trigonal LaGaN2 (P3121) by ML-HSE06 (remark: without LO-TO splitting) -> highest-frequency Γ mode without LO–TO splitting 752 1/cm